Rough figures, taken from calculations and perturbed at random.

Here the migration barrier (within the (0 0 1) plane) for interstitial Si (Si_i) diffusion in hexagonal La2O3 (+4 charge state) (remark: The lowest form's or the saddle's largest moves, in the smaller cell and then in HSE06, add up to over 0.8 Å, so HSE06's value is less sure) is given by approximate hybrid DFT (HSE06) as 1.93 eV.
Applied to Sr_La–V_O in hexagonal La2O3, approximate hybrid DFT (HSE06) gives the binding energy (positive if they attract) (between neutral defects) as about 4.25 eV.
Next is Si(111) contacted by NiSi, with N segregation (remark: this method failed its lab check), where approximate r2SCAN with HSE06 band edges puts the electron barrier at 0.6 eV.
We report the approximate hybrid DFT (HSE06) transition level below conduction band (-2/-4) for O_N–P_Si in β-Si3N4 (remark: some electrons of O_N–P_Si(-4) may be the host's own; O_N–P_Si(-4) may not be converged) as about 0.5 eV.
